Output of a DFT surrogate for known or invented materials.

[ML-r²SCAN+rVV10 with HSE06 band edges] orthorhombic Cu3Sn(021) contact to rhombohedral MgCN2(01-12) (remark: this method failed a lab check): Schottky barrier to the conduction band = 2.76 eV
[an ML model of a dielectric-dependent hybrid + spin-orbit coupling] β-Al0.25In0.25Ga1.5O3–β-(Al0.625Ga0.375)2O3 heterointerface, (−201) orientation, at the in-plane lattice constant of β-Al0.5Ga1.5O3 (remark: this method failed a lab check): conduction band offset (β-Al1.25Ga0.75O3 relative to β-Al0.25In0.25Ga1.5O3) = 0.97 eV
[ML-r2SCAN] CaTlAgS3 (Cmcm): hole eff. mass = 1.19 m₀
[ML-r²SCAN+rVV10] aluminum gallium antimonide (AlGaSb4) (R3m): formation energy from the elements = -0.02 eV/atom